{"formula": "Ba5Zn6Cr2Sb2Ru4", "sg": "P422, tetragonal", "case": "(310)-oriented surface", "xc": "ML-RPBE", "adsorption energy of atomic sulfur at the GGA-RPBE level [eV]": -2.35}
{"formula": "Sr2GaSnAs", "sg": "P21/m", "case": "(100) surface", "xc": "ML-RPBE", "adsorption energy of atomic oxygen at the GGA-RPBE level [eV]": -0.49}
{"formula": "GaFe2SiGe2", "sg": "P4/nmm, tetragonal", "case": "(001)-oriented surface", "xc": "ML-BEEF-vdW, on RPBE's structures", "energy of adsorption Ead of hydrogen at the BEEF-vdW level [eV]": -0.01}
{"formula": "ThAg2P2", "sg": "P-3m1, trigonal", "case": "(10-12)-oriented surface", "xc": "ML-RPBE", "adsorption energy of atomic carbon at the GGA-RPBE level [eV]": 3.67}
{"formula": "Y6Hf3Zr4N13", "sg": "Pm-3m, cubic", "case": "(100)-oriented surface", "xc": "an ML model of the study of adsorption in HSE06 (starting from r2SCAN's structures)", "ΔE_H* (HSE06) [eV]": -0.62}
{"formula": "Sc3Hf3Ru8Bi2", "sg": "Pm-3m, cubic", "case": "(110)-oriented surface", "xc": "ML-RPBE", "adsorption energy of atomic hydrogen at the GGA-RPBE level [eV]": -0.98}
{"formula": "TiTaRu2", "sg": "Fm-3m, cubic", "case": "(111)-oriented surface", "xc": "ML-RPBE", "adsorption energy of atomic hydrogen at the GGA-RPBE level [eV]": -0.68}
{"formula": "Hf3Zr6Ta3N4", "sg": "C2/m, monoclinic", "case": "(100)-oriented surface", "xc": "an ML model of the study of adsorption in HSE06+D4 (starting from r2SCAN+rVV10's structures)", "ΔE_ads of S (HSE06-D4) [eV]": -3.88}
{"formula": "Mg2ZnPt5Pd2", "sg": "P3m1, trigonal", "case": "(11-20)-oriented surface", "xc": "ML-r²SCAN", "energy of adsorption of H2O (r²SCAN meta-GGA) [eV]": -0.76}
{"formula": "HfMg3N2", "sg": "Amm2, orthorhombic", "case": "(010)-oriented surface", "xc": "an ML model of the study of adsorption in HSE06+D4 (starting from r2SCAN's structures)", "ΔE_ads of Cl (HSE06-D4) [eV]": -2.87}
{"formula": "ScZrCSe", "sg": "P-6m2", "case": "(21-30) surface", "xc": "ML-BEEF-vdW, on RPBE's structures", "energy of adsorption Ead of oxygen at the BEEF-vdW level [eV]": -2.24}
{"formula": "MnRh4Al3", "sg": "I4/mmm, tetragonal", "case": "(001)-oriented surface", "xc": "ML-RPBE", "adsorption energy of atomic nitrogen at the GGA-RPBE level [eV]": -0.01}